## Ti3TaC2Ge2 (#156)
ML-DFT (r2SCAN) results
elastic stiffness constant C33: 316 GPa